Estimates, from a fitted model

For each compound: ML-estimated band gap [eV]; ML-estimated highest phonon frequency [cm^-1]
NbLiK₂S₄ | 3.0, 503
ZnLi₂SiO₄ | 6.1, 914
Cu₂CoN₂O₆ | 2.4, 1260
Be₆Ge₆O₂₄H₁₂ (No. 148) | 6.1, 2244
EuAl₂S₄ | 3.0, 486
CuNa₃PHIO₅ | 3.0, 2135
NaNi₀.₄₉Sn₁.₅₁O₄ | 2.9, 739
CdGeNa₂S₄ (No. 31) | 2.9, 413
Rh1.6Ni0.4TeO6 | 1.6, 775
GdMg2AlTe5 | 1.6, 326
Cs1.4KRb0.6FeF6 | 3.9, 512
HfGa₂Li₂S₆ | 2.8, 452
Ge0.2Si0.8O2 | 7.3, 1174
Mg2Pb0.99P0.01 | 0.12, 214
Ru₀.₉₄Br₀.₀₆S₁.₉₆ | 1.4, 458
Mg0.85Zn3Hg0.15Te4 | 2.2, 278
Bi₆Gd₂BaSe₉S₄ | 0.66, 236
RbHoTe2 | 2.4, 145
Pb₀.₆₆Ge₀.₃₄S (No. 225) | 0.64, 124
RbEr₀.₁₅Tm₀.₈₅S₂ | 3.9, 283
Ba2Y6H4O13 | 5.2, 1841
NdP₃Zn₃ (No. 62) | 0.53, 330
SrLa3Mo2O10 | 1.3, 764
La₅P₂S₉Cl₃ | 3.1, 476
Cd0.98Al0.02O (Fm-3m) | 2.6, 322
Er₂Na₂SiSe₆ | 2.5, 403
BiSeCl₀.₉₆I₀.₀₄ (No. 62) | 1.6, 231
Mo₀.₀₃Tc₀.₉₇O₂ | 0.55, 746
Bi₂Se₄O₁₅ | 3.6, 939
TiLiNa₃Se₄ (No. 215) | 2.4, 384
Pt₂MoSr₇N₈ | 1.0, 857
Ba₄InTl₀.₇₅Ag₀.₂₅Se₆ | 2.1, 212